Surrogate-model predictions

monoclinic HfO2 in P21/c, La on Hf's site next to Te on O's site / ML-HSE06 / reaction energy gain for La_Hf(-1) + Te_O(+4) → La_Hf–Te_O(+3) 1.62 eV